Neither calculated nor measured, every value below is a machine-learned model's estimate of what the named method would find. Some random noise has been added.

The entry for tin occupying one Si site at the silicon(111) face beneath a layer of Gd$_{5}$Si$_{3}$ (remark: an idealized interface) records the ML-predicted r2SCAN best-site segregation energy as -0.6 eV.
Based on ML-predicted HSE06, the pair binding energy for neutral defects (positive means attraction) for Ti on W's site next to interstitial Ni in 2H-WS2 (P63/mmc) is estimated at 1.4 eV.
We consider Al on Si's site next to Li on Si's site in diamond cubic Si (Fd-3m), for which the ML-predicted HSE06 binding energy (positive if they attract) (between neutral defects) is 1.6 eV.
As for the aluminum(111)/B-ended aluminium diboride-type aluminum diboride (0001) junction incorporating an amount of fluorine equivalent to 2/3 ML (remark: not checked against measurements), the relaxed adhesion energy (work per area to split the interface, minimized over which surface keeps the impurity) with ML-predicted r2SCAN comes out at 1.75 J/m^2.
For a film of tantalum(110) on β-YF3-type yttrium fluoride (111) with an amount of oxygen equivalent to 0.88 ML at the interface (remark: not checked against measurements), the relaxed adhesion energy (work per area to split the interface, minimized over which surface keeps the impurity) expected from ML-predicted r2SCAN is about 0.7 J/m^2.
Evaluating the work of separation (relaxed separated slabs minus the joined interface, per unit area, with the impurity on its preferred side) for an overlayer of tungsten(110) on rock salt-type titanium carbide (110) with 1.0e15 atoms/cm² of aluminum at the buried interface (remark: this method has passed no lab check, and failed one on pairs that react) with ML-predicted r²SCAN+rVV10 gives about 3.50 J/m^2.
In ML-predicted HSE06, the complex binding energy for neutral defects (energy cost of separating the pair) associated with a complex of Cu replacing B and the Ag interstitial in hexagonal BN is 5.43 eV.
The ML-predicted HSE06 functional places the pair binding energy for the first-neighbour pair formed by a single silver adatom and an extra nitrogen atom on the monolayer in 1L tungsten disulfide (remark: all defects neutral) at 1.6 eV.
[ML-predicted HSE06] The E_bind (neutral pair from neutral constituents, energy released on pairing) for substitutional Y paired with the Zr interstitial in Ge is 2.4 eV.
Modelling the complex formed when the chlorine interstitial joins a monovacancy with three As substituted in its first shell in diamond cubic Si (Fd-3m) (remark: all defects neutral) with ML-predicted HSE06, one finds that the stepwise interstitial binding energy is 3.0 eV.
The ML-predicted r2SCAN prediction for the segregation energy (minimum dopant energy over interface sites minus its energy within the semiconductor) of the Pt$_{3}$Si (cementite type)/germanium(001) interface with substitutional zinc (remark: an idealized interface) is about -1.1 eV.
For the best-site segregation energy for an interstitial manganese atom where Y$_{0.8}$Al$_{0.2}$O$_{1.5}$ meets silicon(001) (remark: an idealized interface; a learned potential made the glass), the ML-predicted r2SCAN value is 0.0 eV.
